Machine-learning estimates, not calculations

Mo<sub>3</sub>B<sub>2</sub> (110) (P4/mbm) deposited on CsICl<sub>2</sub> (10-11) (R-3m) / surrogate r2SCAN+rVV10 (remark: this method failed a lab check: work of separation) / work of separation (WoS): 2.51 J/m2
CaTi<sub>2</sub>O<sub>4</sub> (001) (Cmcm) deposited on MoSe<sub>2</sub> (0001) (P6<sub>3</sub>/mmc) / surrogate r2SCAN+rVV10 (remark: this method failed a lab check: work of separation) / work of separation (WoS): 1.22 J/m2
Ag (111) (Fm-3m) deposited on CdAs<sub>2</sub>O<sub>6</sub> (10-11) (P-31m) / surrogate r2SCAN+rVV10 (remark: this method failed a lab check: work of separation) / work of separation (WoS): 0.84 J/m2
Pt (111)/B<sub>2</sub>O<sub>3</sub> (01−11) (trigonal boria type) stack / surrogate r2SCAN+rVV10 (remark: this method failed a lab check: a work of adhesion's change between two substrates) / interfacial cleavage energy: 0.4 J/m2
PtIn<sub>2</sub> (111) (Fm-3m) deposited on BaAl<sub>2</sub>O<sub>4</sub> (0001) (P6<sub>3</sub>22) / surrogate r2SCAN+rVV10 (remark: this method failed a lab check: work of separation) / work of separation (WoS): 1.08 J/m2
Ta<sub>2</sub>GaC (0001) (P6<sub>3</sub>/mmc) deposited on MgB<sub>9</sub>N (10-11) (R-3m) / surrogate r2SCAN+rVV10 (remark: this method failed a lab check: work of separation) / work of separation (WoS): 4.38 J/m2
TbMg (111) (Pm-3m) deposited on La<sub>4</sub>Ti<sub>3</sub>O<sub>12</sub> (0001) (R-3) / surrogate r2SCAN+rVV10 (remark: this method failed a lab check: work of separation) / work of separation (WoS): 2.09 J/m2
Fm-3m Ni(111) on Pnma NiSi(001) / surrogate r2SCAN+rVV10 / work of separation (WoS): 3.88 J/m2
LaAlO<sub>3</sub> (110) (Pm-3m) deposited on HfSe<sub>3</sub> (10-1) (P2<sub>1</sub>/m) / surrogate r2SCAN+rVV10 / work of separation (WoS): 0.84 J/m2
ScAlN<sub>2</sub> (100) (Pmc2<sub>1</sub>) [wurtzite (11-20)] deposited on PbSb<sub>2</sub>O<sub>6</sub> (10-11) (P-31m) / surrogate r2SCAN+rVV10 / work of separation (WoS): 1.76 J/m2
ScNi<sub>2</sub> (110) (Fd-3m) deposited on Nb<sub>3</sub>B<sub>4</sub> (001) (Immm) / surrogate r2SCAN+rVV10 / work of separation (WoS): 4.99 J/m2
WTe<sub>2</sub> (001) (Pmn2<sub>1</sub>) deposited on NiBr<sub>2</sub> (0001) (R-3m) / surrogate r2SCAN+rVV10 (remark: this method failed a lab check: work of separation) / work of separation (WoS): 0.27 J/m2
AgAlSe<sub>2</sub> (110) (I-42d) deposited on CuInS<sub>2</sub> (101) (I-42d) / surrogate r2SCAN+rVV10 / work of separation (WoS): 0.59 J/m2
TlInS<sub>2</sub> (0001) (P6<sub>3</sub>/mmc) deposited on ZrO<sub>2</sub> (001) (P4<sub>2</sub>/nmc) / surrogate r2SCAN+rVV10 / work of separation (WoS): 0.27 J/m2
Pnma Cr3C(001) on Pbam Pb3O4(100) / surrogate r2SCAN+rVV10 (remark: this method failed a lab check: work of separation) / work of separation (WoS): 3.68 J/m2
P4/nmm LaCuOSe(101) on I41/amd Mg2NF(100) / surrogate r2SCAN+rVV10 / work of separation (WoS): 1.18 J/m2
CsAu (110) (Pm-3m) deposited on Zn<sub>2</sub>SnO<sub>4</sub> (010) (Imma) [spinel (110)] / surrogate r2SCAN+rVV10 / work of separation (WoS): 1.15 J/m2
Pm-3n V3Sn(100) on Pbcn W2C(111) / surrogate r2SCAN+rVV10 / work of separation (WoS): 4.68 J/m2
TiSb<sub>2</sub> (112) (I4/mcm) deposited on GaF<sub>3</sub> (01-12) (R-3c) / surrogate r2SCAN+rVV10 (remark: this method failed a lab check: work of separation) / work of separation (WoS): 0.85 J/m2
Os (0001)/B-terminated ZrB<sub>2</sub> (0001) (aluminium diboride type) stack / surrogate r2SCAN+rVV10 (remark: this method has passed no lab check, and failed one on pairs that react) / interfacial cleavage energy: 5.43 J/m2
Co<sub>2</sub>AlSi<sub>2</sub> (0001) (P-3m1) deposited on AlP (111)A (F-43m) / surrogate r2SCAN+rVV10 (remark: this method failed a lab check: work of separation) / work of separation (WoS): 1.9 J/m2
P63/mmc Hf2S(0001) on R-3m Bi2Te2S(0001) / surrogate r2SCAN+rVV10 (remark: this method failed a lab check: work of separation) / work of separation (WoS): 1.81 J/m2
Nb<sub>2</sub>C (011) (Pnma) deposited on Sn (100) (I4<sub>1</sub>/amd) / surrogate r2SCAN+rVV10 / work of separation (WoS): 2.33 J/m2
R-3m HgIn(01-12) on I41/amd YSi2(101) / surrogate r2SCAN+rVV10 / work of separation (WoS): 1.47 J/m2
Pm-3m Ni3Si(111) on I4/mmm MoSi2(101) / surrogate r2SCAN+rVV10 / work of separation (WoS): 4.09 J/m2
SrPd<sub>2</sub> (100) (Fd-3m) deposited on SiTe<sub>2</sub> (01-11) (P-3m1) / surrogate r2SCAN+rVV10 / work of separation (WoS): 1.92 J/m2
Fe<sub>4</sub>N (111) (Pm-3m) deposited on CaI<sub>2</sub> (0001) (P-3m1) / surrogate r2SCAN+rVV10 (remark: this method failed a lab check: work of separation) / work of separation (WoS): 0.11 J/m2
ZrTe (10-10) (P-6m2) deposited on Nd (0001) (P6<sub>3</sub>/mmc) / surrogate r2SCAN+rVV10 / work of separation (WoS): 1.63 J/m2
CaTe (100) (Fm-3m) deposited on SrCaSn (100) (Pnma) / surrogate r2SCAN+rVV10 / work of separation (WoS): 0.51 J/m2
P63/mmc Ti2InN(10-10) on I4/mcm BaTe2(100) / surrogate r2SCAN+rVV10 (remark: this method failed a lab check: work of separation) / work of separation (WoS): 0.92 J/m2
CaMg<sub>2</sub>Sb<sub>2</sub> (0001) (P-3m1) deposited on K<sub>2</sub>MgH<sub>4</sub> (001) (I4/mmm) / surrogate r2SCAN+rVV10 / work of separation (WoS): 0.56 J/m2
Nb<sub>3</sub>Au (100) (Pm-3n) deposited on MoS<sub>2</sub> (0001) (P6<sub>3</sub>/mmc) / surrogate r2SCAN+rVV10 (remark: this method failed a lab check: work of separation) / work of separation (WoS): 1.46 J/m2